Estimates, from a fitted model

Columns: ML-estimated index of refraction; ML-estimated Hill shear modulus [GPa]; ML-estimated room-temperature thermal conductivity [W/(m K)]; ML-estimated bulk modulus [GPa]
ClMg | 1.31, 19.1, 28, 34
La0.5Dy1.5Zr2O7 | 2.05, 89, 1.5, 170
HSb0.75As0.25O3 | 1.79, 37.1, 3.6, 60
Fe2Cl3OF7 | 1.71, 10.8, 1.5, 19
RbSnBr3 | 2.11, 7.8, 0.43, 16
SeH2NF5 | 1.44, 6.6, 1.0, 13
Cs3Ag2Br5 | 1.75, 5.8, 0.29, 15
Pb0.591Cd0.277Sr0.0924Ba0.0396F2 | 1.71, 23.7, 0.67, 61
Ca3Fe2H12O12 | 1.76, 31.8, 2.8, 63
Li0.588Ag0.392MnO2 | 2.42, 53, 2.7, 110
FeCs3C6N6 | 1.60, 11.5, 1.4, 27
BeSnAs2 | 3.55, 43.4, 11, 70
K2Li3HoO4 | 1.71, 37.1, 2.4, 63
SrZn(SiO3)2 | 1.72, 58, 2.9, 100
PbS0.93Se0.07 | 4.66, 29.0, 1.5, 53
Pr0.6Dy0.4ScO3 | 2.11, 88, 2.2, 170